Approximate values: calculated results with some random noise added.

Approximate r2SCAN+rVV10 with HSE06 band edges | Cmcm Nb2B3(010) on Pnma MgB4(101) (remark: this method failed a lab check: a barrier's change between two metals on one substrate) | barrier height ΦBp | 0.7 eV
For Sb substituting for Ge or Si at the interface between Si0.5Ge0.5 and the Ge(001) substrate (0.78×10¹⁴ per cm²) (remark: the alloy is an ordered stand-in), the energy change on moving the impurity from bulk germanium to the interface expected from approximate r2SCAN is -0.1 eV.
We consider Zr(i) migration in AlN (aluminum nitride) (q=+4) (remark: In r2SCAN a form with the displaced host atom further from the guest, or the host further rearranged, lies up to 0.6 eV below the lowest compact form), for which the approximate r2SCAN upper bound on the 3D migration barrier is 2.00 eV.
With approximate PBE0, the (1-/3-) CTL above the VBM for a Sr–Sc defect pair (Sr(Hf)–Sc(Hf)) in ordered Hf0.5Zr0.5O2 (Pc, monoclinic, an ordered alloy) is about 1.8 eV.
Evaluating the ideal work of separation for a film of P-4m2 HgCdTe2(001) [zincblende (100)] on Pnma YF3(010) with approximate r2SCAN+rVV10 gives about 0.07 J/m^2.
For 1L-GaSe/1L-antimonene (remark: this method failed a lab check: barrier for holes), approximate r2SCAN+rVV10 with HSE06 band edges gives the valence band discontinuity ΔEv (positive if higher in antimonene) as about 1.4 eV.
For a Li–C defect pair (Li(Al)–C(N)) in AlN (aluminum nitride) (remark: C_N–Li_Al(+4) can rearrange into a lower defect; C_N–Li_Al(+4) may not be converged; C_N–Li_Al(+3) can rearrange into a lower defect; C_N–Li_Al can rearrange into a lower defect), we find the approximate HSE06 (4+/3+) CTL above the VBM to be 0.85 eV.
With approximate r2SCAN with HSE06 band edges, the barrier height ΦBp for a Hf3Pt electrode on a-SiO2 (remark: a learned potential made the glass; doubtful) is 5.3 eV.
Evaluating the binding energy between a solute atom and a vacancy (positive if favourable) for v(Ni)-mediated W(Ni) diffusion in Ni (nickel) with approximate r2SCAN gives 0.09 eV.
For a system consisting of 3C-SiC(001) contacted by VRh3 (remark: this method failed its lab check), the approximate r2SCAN with HSE06 band edges barrier height ΦBp is 0.90 eV.
Modelling a Σ17(530) grain boundary in Mo with its roomy atom taken out and its tight atom taken out with approximate r2SCAN, one finds that the segregation energy per defect is about -1.97 eV.
Q: What is the approximate HSE06 with spin–orbit coupling conduction band discontinuity ΔEc (positive if higher in GaAs0.8125Sb0.1875) for AlAs/GaAs0.8125Sb0.1875 on GaAs0.8125Sb0.1875(001)? A: about -0.4 eV.
